formula  symmetry  system  theory  remark  result
cubic In₂Ge₂O₇  -  fluorine interstitial defect  an ML model of the study of a defect (r2SCAN, against HSE06's band edges)  further charges may be stable  defect's formation energy in mid-gap, under the growth that favours it 3.12 eV
β-AlGaO₃/β-(Al₀.₇₅Ga₀.₂₅)₂O₃, strained to β-Al₁.₅In₀.₂₅Ga₀.₂₅O₃ (010)  -  -  an ML model of a dielectric-dependent hybrid + spin-orbit coupling  this method failed a lab check  hole barrier from the first layer into the second 0.14 eV
RbKGeS₃  C2/m  evaluated at temperature T = 300 K  ML-r2SCAN+rVV10  -  isotopically pure lattice thermal conductivity 0.65 W/(m K)
MoRh₃/AlN(000-1) metal-semiconductor junction  -  -  ML-r2SCAN with HSE06 band edges  this method failed a lab check  electron barrier 2.64 eV